Surrogate-model predictions

Q: What does ML-predicted r2SCAN+rVV10 give for Gd2BiO2(001) on a Bi2SiO5(110) substrate (remark: this method failed a lab check: work of separation)?
A: The interfacial work of separation is 2.85 J/m2.

Q: What does ML-predicted r2SCAN+rVV10 give for PtCoO2(0001) on a ScB2(11-20) substrate?
A: The interfacial work of separation is 6.3 J/m2.

Task: estimate the ML-predicted r2SCAN+rVV10 result for Pd(111) on a GeSb2Te4(0001) substrate (remark: this method failed a lab check: work of separation).
Answer: interfacial work of separation 1.76 J/m2

Task: estimate the ML-predicted r2SCAN+rVV10 result for TbAs(100) on a TiTc(100) substrate.
Answer: interfacial work of separation 2.97 J/m2

Q: What does ML-predicted r2SCAN+rVV10 give for Gd2BiO2(001) on a RbTmS2(10-11) substrate (remark: this method failed a lab check: work of separation)?
A: The interfacial work of separation is 1.44 J/m2.

Q: What does ML-predicted r2SCAN+rVV10 give for LaMg3(100) on a HfTe5(010) substrate?
A: The interfacial work of separation is 1.79 J/m2.

Task: estimate the ML-predicted r2SCAN+rVV10 result for Zr(10-10) on a HoAs(100) substrate.
Answer: interfacial work of separation 2.23 J/m2

Task: estimate the ML-predicted r2SCAN+rVV10 result for Fe3Al2Si4(010) on an Ir(111) substrate.
Answer: interfacial work of separation 4.43 J/m2

Q: What does ML-predicted r2SCAN+rVV10 give for Ta3Al2C(110) on a NbGe2(10-10) substrate?
A: The interfacial work of separation is 3.67 J/m2.

Q: What does ML-predicted r2SCAN+rVV10 give for Tm(10-10) on a Cr3C2(001) substrate?
A: The interfacial work of separation is 3.6 J/m2.

Task: estimate the ML-predicted r2SCAN+rVV10 result for LaSe(100) on a PtIn2(110) substrate.
Answer: interfacial work of separation 1.52 J/m2

Q: What does ML-predicted r2SCAN+rVV10 give for Rh(100) on a Ba2ZrS4(101) substrate (remark: this method failed a lab check: work of separation)?
A: The interfacial work of separation is 1.9 J/m2.

Task: estimate the ML-predicted r2SCAN+rVV10 result for Im-3m Ta(110) on R-3m NaYS2(0001) (remark: this method failed a lab check: work of separation).
Answer: interfacial work of separation 0.32 J/m2

Task: estimate the ML-predicted r2SCAN+rVV10 result for KF(100) on a Ga2AsP(100) [zincblende (110)] substrate.
Answer: interfacial work of separation 0.41 J/m2

Task: estimate the ML-predicted r2SCAN+rVV10 result for Ca(111) on Ni2Si(100) (Co2Si structure) (remark: this method has passed no lab check, and failed one on pairs that react).
Answer: interfacial work of separation 2.65 J/m2

Q: What does ML-predicted r2SCAN+rVV10 give for TaN(10-10) [P-6m2] on a NdCd(100) substrate?
A: The interfacial work of separation is 2.57 J/m2.

Task: estimate the ML-predicted r2SCAN+rVV10 result for Fe(110) on a NbC(100) substrate.
Answer: interfacial work of separation 3.24 J/m2

Q: What does ML-predicted r2SCAN+rVV10 give for CuPN2(100) on a Ga4GeO8(20-1) substrate?
A: The interfacial work of separation is 0.93 J/m2.

Q: What does ML-predicted r2SCAN+rVV10 give for Zn2SnO4(100) [spinel (110)] on a GaSb(110) substrate?
A: The interfacial work of separation is 1.28 J/m2.

Task: estimate the ML-predicted r2SCAN+rVV10 result for P4/mmm FeNi(001) on Cmcm ScSi(111).
Answer: interfacial work of separation 3.12 J/m2

Task: estimate the ML-predicted r2SCAN+rVV10 result for Ag2O3(010) on a NiF2(100) substrate.
Answer: interfacial work of separation 0.77 J/m2

Q: What does ML-predicted r2SCAN+rVV10 give for HfB2(10-11) on a TiH2(101) substrate?
A: The interfacial work of separation is 2.73 J/m2.

Q: What does ML-predicted r2SCAN+rVV10 give for Pnnm CrB4(101) on Cmcm InPO4(011) (remark: this method failed a lab check: work of separation)?
A: The interfacial work of separation is 1.58 J/m2.

Task: estimate the ML-predicted r2SCAN+rVV10 result for PtCoO2(0001) on an AgYTe2(101) substrate (remark: this method failed a lab check: work of separation).
Answer: interfacial work of separation 3.12 J/m2

Q: What does ML-predicted r2SCAN+rVV10 give for Ni3Sn4(001) on a CuTe(001) substrate?
A: The interfacial work of separation is 0.67 J/m2.

Task: estimate the ML-predicted r2SCAN+rVV10 result for Ta2B(001) on a FeAl3Si2(001) substrate.
Answer: interfacial work of separation 4.39 J/m2

Task: estimate the ML-predicted r2SCAN+rVV10 result for CuAu(101) on Ta-ended Ta2N(10−11) (ε-Fe2N structure) (remark: this method has passed no lab check, and failed one on pairs that react).
Answer: interfacial work of separation 3.82 J/m2

Q: What does ML-predicted r2SCAN+rVV10 give for VRh3(110) on a Cu2WS4(001) substrate (remark: this method failed a lab check: work of separation)?
A: The interfacial work of separation is 1.87 J/m2.

Q: What does ML-predicted r2SCAN+rVV10 give for Fdd2 Sr3P4(100) on F-43m CdS(110)?
A: The interfacial work of separation is 0.8 J/m2.

Task: estimate the ML-predicted r2SCAN+rVV10 result for F-43m GaSb(100) on Fm-3m PbSe(100).
Answer: interfacial work of separation 0.71 J/m2

Task: estimate the ML-predicted r2SCAN+rVV10 result for TiW(111) [bcc (111)] on a MnAs(10-10) substrate.
Answer: interfacial work of separation 3.23 J/m2

Q: What does ML-predicted r2SCAN+rVV10 give for Mo(110) on a BaCu2O2(001) substrate (remark: this method failed a lab check: work of separation)?
A: The interfacial work of separation is 1.86 J/m2.